Approximate values: calculated results with some random noise added.

We report the approximate r²SCAN+rVV10 work of separation for SrBiO3(010) with an InGaAs2(112) [zincblende (110)] overlayer as about 1.46 J m-2.
The migration energy barrier Em parallel to the (0 1 0) plane obtained with approximate DFT (r2SCAN) for Sb interstitial migration in ordered ferroelectric HZO (+5 charge state) (remark: The r2SCAN search in the smaller supercell gave a path whose top lies 0.3 eV above this path's highest saddle in that same cell; In r2SCAN the search met a form with two or more host atoms on other elements' sites, 2.4 eV under the path's top) is 2.19 eV.
In the case of CdS0.75Te0.25/MgSe0.875Te0.125 on GaSb(001), the valence band offset Ev(CdS0.75Te0.25) − Ev(MgSe0.875Te0.125) from approximate HSE06 + spin-orbit coupling is about 0.4 eV.
The approximate DFT (r2SCAN) result for the Eb (positive means attraction) for (C_O-F_O) (q = +5) formed from C_O (q = +4) + F_O (q = +1) of a C–F defect pair (C_O–F_O) in monoclinic gallium(III) oxide (remark: C_O–F_O(+5) may not be converged) is about -1.3 eV.
What does approximate DFT (r2SCAN) give for the vacancy formation energy of diffusion of the Nb_Au-V_Au complex in fcc gold? 0.2 eV.
Q: What is the approximate PBE0 metastable acceptor level (0/-) above Ev for a Si–vacancy defect pair (Si_Hf–V_Hf) in hafnia (HfO2) (Pca21, orthorhombic) (remark: the host may rearrange around Si_Hf–v_Hf(0))? A: 2.31 eV.
The acceptor level (0/-) below Ec for Ta on Hf's site next to Y on Hf's site in HfO2 (Pca21), according to approximate hybrid DFT (HSE06), is 1.47 eV.
At the approximate hybrid DFT (HSE06) level, the three-dimensional migration energy for F interstitial migration in zinc-blende boron nitride (-1 charge state) (remark: r2SCAN's barrier changed by -0.42 eV from the smaller supercell to the larger, so it may not be converged in the cell's size) is 0.85 eV.
The migration energy along [1 -1 0] for Sb migration by the interstitial mechanism in SnO2 (P42/mnm, rutile, charge +3), according to approximate DFT (r2SCAN), is 1.0 eV.
We consider the Al0.1875Ga0.8125As0.875P0.125/GaAs interface, (001) orientation, at the in-plane lattice constant of GaAs, for which the approximate HSE06 + spin-orbit coupling valence band offset Ev(Al0.1875Ga0.8125As0.875P0.125) − Ev(GaAs) is about -0.1 eV.
What does approximate hybrid DFT (HSE06) give for the transition level (3-/4-) below Ec of a hafnium–oxygen divacancy (V_Hf–V_O) in hafnon (hafnium orthosilicate) (remark: v_Hf–v_O(-4) may not be converged)? about 2.2 eV.
Based on approximate hybrid DFT (HSE06), the energy difference ΔE (Si site in the bulk-like region of Si0.25Ge0.75 minus main interfacial site) for substitutional Pb on Ge or Si sites at the Ge/Si0.25Ge0.75(001) interface (1.59 × 10¹⁴ atoms per square centimeter) (remark: the alloy is an ordered stand-in) is estimated at about 0.0 eV.
Approximate DFT (r2SCAN) puts the migration energy along [0 0 1] for Au interstitial migration in zircon-type hafnium orthosilicate (+1 charge state) at about 0.32 eV.
This section concerns the SrZrxSn1−xO3 (x = 0.25)/LaScO3 interface, (001) orientation, at the in-plane lattice constant of LaScO3 (remark: this method failed a lab check: barrier for electrons), whose conduction band offset Ec(LaScO3) − Ec(SrZr0.25Sn0.75O3) in approximate dielectric-dependent hybrid + spin-orbit coupling is 1.36 eV.
What does approximate DFT (r2SCAN) give for the transition level (2-/4-) above Ev of a Si–vacancy defect pair (Si_Sc–V_Sc) in cubic scandia? 4.4 eV.
